Machine-learning estimates, not calculations

rutile TiO2 (space group P42/mnm), B on Ti's site next to interstitial Li by ML-HSE06 (remark: shallow levels aren't counted) => transition level below conduction band (+1/0) 2.83 eV
Si₂N₂O (space group Cmc2₁), substitutional P on the Si site neighboring substitutional Sr on the Si site by ML-predicted HSE06 (remark: shallow levels aren't counted) => transition level below conduction band (+2/+1) 6.38 eV
β-Si₃N₄, substitutional Zr on the Si site neighboring Na at an interstitial site by ML-predicted HSE06 (remark: shallow levels aren't counted) => transition level below conduction band (+1/0) 2.07 eV
bixbyite In2O3 (space group Ia-3), Al on In's site next to interstitial Fe by ML-predicted HSE06 (remark: shallow levels aren't counted) => transition level below conduction band (+2/+1) 0.6 eV
α-quartz SiO2 (space group P3221), Fe on Si's site next to Sr on Si's site by surrogate HSE06 (remark: shallow levels aren't counted) => transition level below conduction band (+2/+1) 7.26 eV
monoclinic HfO₂ (space group P2₁/c), substitutional Sn on the Hf site neighboring Mn at an interstitial site by ML-estimated HSE06 (remark: shallow levels aren't counted) => transition level below conduction band (0/-1) 1.42 eV
rhombohedral AlLaO₃ (space group R-3c), substitutional As on the La site neighboring Cl at an interstitial site by ML-HSE06 (remark: shallow levels aren't counted) => transition level below conduction band (0/-1) 2.24 eV
α-Al2O3 (space group R-3c), Ge on Al's site next to Mo on Al's site by ML-estimated HSE06 (remark: shallow levels aren't counted) => transition level below conduction band (+3/+2) 5.92 eV